Estimates, from a fitted model

# ML-estimated Debye temperature [K]; ML-estimated formation enthalpy [eV/atom]; ML-estimated highest phonon frequency [meV]
MgSnSb2: 218, -0.21, 32.6
Rh₂HgO₄: 273, -0.9, 77.8
Sr₂FeCl₂O₂: 309, -2.6, 63.5
Nb2IC: 299, -0.59, 85.0
DyRh₂B₂C: 364, -0.62, 137
Sr₀.₈₉Ru₄Si₁₁.₉₅Ge₀.₀₅: 553, -0.44, 58.5
AsAg₅: 189, 0.02, 20.9
ErCl: 198, -1.8, 25.7
Ni0.2Cu0.8Al2O4: 677, -2.7, 99.3
Zn₁.₇Pt₀.₃ [P4/mmm]: 298, -0.29, 29.5
YbFeAl: 270, -0.29, 37.2
CaGeTe4: 176, -0.62, 30.0
CeRh₄Sb₁₂: 259, -0.47, 28.3
PrCuAu2: 174, -0.53, 20.6
K₂Ho₂Pt [Immm]: 147, -0.43, 21.1
InAs₀.₈₅P₀.₁₅: 248, -0.31, 37.5
Fe₀.₂₃Ni₀.₇₇Pt₂: 279, -0.11, 29.2
ZrIr₂B₂: 290, -0.74, 85.2
CoB2: 801, -0.19, 110
SrNi₂Si₂ [I4/mmm]: 360, -0.56, 42.8
Tm₄Mg₅Ge₆: 332, -0.65, 34.4
CaGa₃Pd: 285, -0.63, 29.3
Cd₂YInS₅: 242, -1.2, 44.0
SrCo₁.₈Ge₀.₂As₂ [I4/mmm]: 273, -0.63, 34.5
Fe₀.₄₄Ni₀.₅₆As: 352, -0.28, 38.1
Ca₂CuTe₀.₉W₀.₁O₆: 469, -2.2, 95.5
PrZn4Re: 275, -0.26, 29.8
SbPPt₃ [P4/nmm]: 201, -0.45, 45.4
Cr₂Co₃B₆: 798, -0.37, 106
YMg₂Au₂: 194, -0.66, 30.8
RuAgBi: 190, 0.18, 25.3
SrYAuTe₃: 172, -1.3, 20.1